# Output of a DFT surrogate for real and hypothetical materials (not calculations)

We ran ML-r²SCAN+D4 on monoclinic mercury(II) metavanadate (space group P2) and found that its enthalpy of formation is -2.04 eV per atom. We ran ML-r²SCAN on tetragonal Sc2Ca4NaB8O18Cl3(100) (space group P42nm) and found that its E_surf is 0.92 J/m2. When the β-In0.25Ga1.75O3/β-AlIn0.5Ga0.5O3 interface grown on β-Al0.5Ga1.5O3(001) is calculated with an ML model of a dielectric-dependent hybrid + SOC (remark: this method failed a lab check), the ΔEc (β-AlIn0.5Ga0.5O3 relative to β-In0.25Ga1.75O3) is 0.27 eV. We ran an ML model of a learned potential on amorphous Si–As–Te–S (14 at.% Si, 51 at.% As, 12 at.% Te and 23 at.% S) and found that its mass density is 3.66 g/cm3. We ran ML-r²SCAN on tetragonal In5Zn4Zr15Sb12(001) (space group P4/nmm) and found that its E_surf is 0.54 J/m2. When hexagonal Li4O3 (space group P-6m2) is calculated with ML-r²SCAN, the static dielectric constant is 9.6. When rhombohedral In2MgS2(10-14) (space group R-3m) is calculated with ML-r²SCAN, the ionization potential (IP) is 4.14 eV. We ran an ML model of a dielectric-dependent hybrid + SOC on the K0.5Na0.5NbO3/PbSn0.5Ti0.5O3 interface grown on LaScO3(001) (remark: this method failed a lab check) and found that its ΔEc (PbSn0.5Ti0.5O3 relative to K0.5Na0.5NbO3) is 0.85 eV. When cubic Cd6AgTlO8 (space group Fm-3m) is calculated with ML-r²SCAN, the estimated bandgap is 0.00 eV. We ran ML-r²SCAN+rVV10 on amorphous Zn35Sn32Ge28In5 oxide (remark: a learned potential made the glass) and found that its formation energy per atom is -1.70 eV per atom. We ran ML-r²SCAN on NbRhGe (space group Pnma) and found that its enthalpy of formation is -0.68 eV per atom. When a Zn0.6Sc0.4O1.2/4H-SiC stack is calculated with ML-r²SCAN with hybrid band edges (remark: a learned potential made the glass; this method failed a lab check), the conduction band offset (CBO, Zn0.6Sc0.4O1.2 minus 4H-SiC) is -0.79 eV.